Ca3Pd4In2 (space group C2/m) by ML-r²SCAN => −ε′/ε″ (633 nm) 0.92
Hf2Ir2Zn (space group P-3m1) by ML-r²SCAN => −ε′/ε″ (633 nm) 0.04
SrV2Ag3 (space group Pmm2) by ML-r²SCAN => −ε′/ε″ (633 nm) 0.18
Au3Rh2Se2 (space group C2/m) by ML-r²SCAN => −ε′/ε″ (633 nm) 0.07
ScIr7 (space group Fm-3m) by ML-r²SCAN => −ε′/ε″ (633 nm) 0.59
BaRh2Si2 (space group C2/c) by ML-r²SCAN => −ε′/ε″ (633 nm) 0.03
V4CAs2N (space group P-3m1) by ML-r²SCAN => −ε′/ε″ (633 nm) 0.10
TaGePt9 (space group P4/mmm) by ML-r²SCAN => −ε′/ε″ (633 nm) 0.00
Zr6TiBi2 (space group P-62m) by ML-r²SCAN => −ε′/ε″ (633 nm) 0.09
La3Ni2Mn9 (space group Immm) by ML-r²SCAN => −ε′/ε″ (633 nm) 0.10
AgPt4Te8 (space group F-43m) by ML-r²SCAN => −ε′/ε″ (633 nm) 0.00
CaCZn2Si2 (space group P-3m1) by ML-r²SCAN => −ε′/ε″ (633 nm) 0.03
Zn4Cd2Rh3 (space group P63/mmc) by ML-r²SCAN => −ε′/ε″ (633 nm) 0.36
Zn7In22BiO11 (space group Cmcm) by ML-r²SCAN => −ε′/ε″ (633 nm) 0.16
NbAu2Zn6 (space group P4/mmm) by ML-r²SCAN => −ε′/ε″ (633 nm) 0.20
ErCd (space group Pm-3m) by ML-r²SCAN => −ε′/ε″ (633 nm) 0.08
LaHf4In5SnAu4 (space group P2/m) by ML-r²SCAN => −ε′/ε″ (633 nm) 0.05
In8Ti2Sn (space group C2/m) by ML-r²SCAN => −ε′/ε″ (633 nm) 0.35
Ti2ZnSi2MoPd2 (space group P4/nmm) by ML-r²SCAN => −ε′/ε″ (633 nm) 0.01
CaYBa2 (space group I4/mmm) by ML-r²SCAN => −ε′/ε″ (633 nm) 0.60
InPtSn2 (space group Immm) by ML-r²SCAN => −ε′/ε″ (633 nm) 0.23
Pt3Au2Zn2 (space group C2/m) by ML-r²SCAN => −ε′/ε″ (633 nm) 0.42
Y2ZnGa3 (space group P3m1) by ML-r²SCAN => −ε′/ε″ (633 nm) 0.04
Pt4Ru2Ag (space group Cmmm) by ML-r²SCAN => −ε′/ε″ (633 nm) 0.79